Machine-learning estimates, not calculations

Q: What does estimated HSE06 give for Co at an interstitial site and Ga substituting for Al on neighbouring sites in alpha-Al2O3 (space group R-3c)?
A: The association energy for Ga_Al(-2) + Co_i(-1) → Ga_Al–Co_i(-3) is 0.37 eV.

Task: estimate the surrogate HSE06 result for Cu on the Hf sublattice and Ca at a site normally held by Hf side by side in baddeleyite-type HfO2.
Answer: energy lowering upon pairing, Ca_Hf(-2) + Cu_Hf(-2) → Ca_Hf–Cu_Hf(-4) -0.36 eV

Q: What does ML-estimated HSE06 give for C on the N site paired with a Zr atom occupying a Si site in β-Si3N4 (remark: shallow levels aren't counted)?
A: The +1/0 ionization level above the VBM is 1.27 eV.

Task: estimate the ML-estimated HSE06 result for an interstitial C atom immediately neighbouring a single F atom replacing C in 4H-SiC (remark: shallow levels aren't counted).
Answer: +2/+1 thermodynamic level (from VBM) 0.13 eV

Q: What does surrogate HSE06 give for the 1NN complex of the Y-on-Ga substitution with a single Ta atom replacing Ga in α-GaN?
A: The pair binding energy for a Fermi level at the valence band's top is 0.19 eV.

Task: estimate the ML-HSE06 result for a Cr_i interstitial beside lithium substituting for zinc in InGaZnO4 (space group P2/m) (an ordered alloy).
Answer: binding energy (positive if they attract) (Li_Zn(-1) + Cr_i(+3) → Li_Zn–Cr_i(+2)) 1.89 eV

Q: What does estimated HSE06 give for a complex of Ga substituting for Al and an O interstitial in wurtzite AlN (space group P63mc) (remark: shallow levels aren't counted)?
A: The +1/0 level, VBM-referenced is 0.5 eV.

Q: What does estimated HSE06 give for a single W atom replacing In in the first coordination shell of an extra Be atom between lattice sites in bixbyite In2O3?
A: The pair binding energy (W_In(+3) + Be_i(+2) + e⁻ → W_In–Be_i(+4)) is -1.17 eV.